Estimated by a model fitted to DFT

{"compound": "As1 Ga1", "system": "tellurium–chlorine defect pair (Te(As)–Cl(As))", "method": "ML-predicted hybrid DFT (HSE06)", "remark": "shallow levels aren't counted", "(3+/1+) thermodynamic transition level above the valence band edge [eV]": 0.62}
{"compound": "monoclinic Hf1 O2", "space_group": "P2₁/c", "system": "Iᵢ migration, monoclinic, singly positive", "method": "ML-estimated DFT (r2SCAN)", "migration barrier [eV]": 2.17}
{"compound": "O1 Zn1", "system": "lithium–aluminum defect pair (Liᵢ–Al(Zn))", "method": "ML-predicted hybrid DFT (HSE06)", "pair binding energy (Al(Zn) (q = +1) + Liᵢ (q = +1) ⇌ (Al(Zn)-Liᵢ) (q = +2), > 0 is attractive) [eV]": -0.59}
{"compound": "GaSb", "space_group": "F-43m", "system": "Ag migration by the vacancy mechanism, zinc-blende, on Ga's site, paired with a vacancy of Ga, charge -2", "method": "surrogate hybrid DFT (HSE06)", "migration barrier [eV]": 1.63}
{"compound": "rutile TiO₂", "space_group": "P4₂/mnm", "system": "silicon–lutetium defect pair (Si(Ti)–Lu(Ti))", "method": "ML-estimated hybrid DFT (HSE06)", "remark": "shallow levels aren't counted", "acceptor ionization energy (0/1−) [eV]": 0.51}
{"compound": "ceria (CeO₂)", "space_group": "Fm3̄m", "system": "complex formed by interstitial vanadium and a substitutional magnesium impurity at the cerium site", "method": "estimated hybrid DFT (HSE06)", "remark": "shallow levels aren't counted", "(1+/0) thermodynamic transition level above the valence band edge [eV]": 2.79}
{"compound": "monoclinic Hf1 O4 Zr1", "space_group": "Pc", "system": "vacancy–lanthanum defect pair (V(Hf)–La(Hf)), ordered alloy phase", "method": "ML-hybrid DFT (HSE06)", "remark": "shallow levels aren't counted", "(2−/3−) thermodynamic transition level above the valence band edge [eV]": 1.91}
{"compound": "monoclinic Ga1 In1 O4 Zn1", "space_group": "P2/m", "system": "nitrogen–magnesium defect pair (N(O)–Mg(Ga)), ordered alloy phase", "method": "ML-predicted hybrid DFT (HSE06)", "pair binding energy (neutral defects, > 0 is attractive) [eV]": 0.52}
{"compound": "Al1 As1", "system": "sulfur–phosphorus defect pair (S(As)–P(Al))", "method": "ML-estimated hybrid DFT (HSE06)", "remark": "shallow levels aren't counted", "(1+/1−) thermodynamic transition level below the conduction band edge [eV]": 0.05}
{"compound": "bixbyite In2O3", "space_group": "Ia-3", "system": "Be on In's site next to Ga on In's site", "method": "estimated hybrid DFT (HSE06)", "pair binding energy (neutral defects, > 0 is attractive) [eV]": 0.12}
{"compound": "tetragonal O2 Zr1", "space_group": "P4₂/nmc", "system": "vacancy-mediated niobium diffusion on the zirconium sublattice, tetragonal, triply negative", "method": "surrogate DFT (r2SCAN)", "migration barrier [eV]": 3.39}
{"compound": "monoclinic Al2 O3", "space_group": "C2/m", "system": "Taᵢ migration, θ-phase, triply positive", "method": "ML-hybrid DFT (HSE06)", "migration barrier [eV]": 1.36}